Surrogate-model predictions

According to ML-HSE06, the W_Hf substitutional defect and interstitial K on neighbouring sites in monoclinic HfO2 (P21/c) (remark: shallow levels aren't counted) has a transition level above valence band (+1/0) of 4.5 eV.
At the surrogate HSE06 level, the Ba_Ga-Zn_Ga pair in zinc-blende GaP (remark: shallow levels aren't counted) shows a (0/-1) level measured from the valence band maximum of 0.57 eV.
At the surrogate HSE06 level, La at a site normally held by Hf as a nearest neighbour of a single Ga atom replacing Zr in Hf0.5Zr0.5O2 in hafnia's polar orthorhombic form, with Hf and Zr in alternate (001) planes (remark: shallow levels aren't counted) shows a (-2/-4) level measured from the valence band maximum of 5.5 eV.
At the ML-estimated HSE06 level, antisite carbon on the silicon sublattice neighboring a vanadium atom occupying a carbon lattice site in 4H-SiC (remark: shallow levels aren't counted) shows a transition level above valence band (0/-1) of 2.6 eV.